Estimates, from a fitted model

Columns: ML-estimated E_g [eV]; ML-estimated static relative permittivity; ML-estimated ΔH_f [eV/atom]; ML-estimated shear modulus [GPa]
Ge1.95Si0.05Sb2Te2Se3 0.74 75 -0.25 19
SiO2F 7.70 3.68 -2.88 19
InAs0.12N0.88 [F-43m] 0.65 14.0 -0.09 52
In1.6Ga0.4AgS3.5 2.00 11.4 -0.63 21
GaSiTe3 1.04 15.9 -0.30 16
SiGeTe3 0.81 21.1 -0.16 12
Sr2ZrCu2Te5 0.68 19.8 -1.10 20
Tb6Mg(SnSe7)2 1.57 18.2 -1.61 26
CeZn3Sn3As7O28 3.67 9.0 -1.77 38
Ca3Cd3Ge5Te4S12 2.21 12.1 -0.86 17
CaBeSeF 3.34 10.9 -2.38 37
Ho3Al(SO)3 3.30 14.7 -3.06 55
Hg0.05Ga0.97Sb0.95Te0.03 0.64 16.7 -0.20 31
C19Rh2O9F10 [P-1, no. 2] 2.93 3.85 -0.78 5.5
Ta1.95Nb0.05CoN0.1O5.85 3.02 33.6 -2.67 90
ZrS1.71Te0.29 1.01 34.5 -1.65 24
EuZr2CdSiSe8 1.57 17.2 -1.30 22
SrSmTlO4 2.74 19.7 -2.59 50
V3Zn0.9Co0.1O8 [Iba2, no. 45] 1.56 11.3 -2.33 43
Rb3BiSe3 1.78 8.8 -1.06 7.7
Sn0.2575Si0.7725Te [Fm-3m, no. 225] 0.76 39.3 -0.16 19
tellurium dibromide 1.91 10.4 -0.32 7.5
PbBi4Te4S2.82Se0.18 0.26 98 -0.28 20
Cs2MgSiO4 6.05 8.5 -2.77 25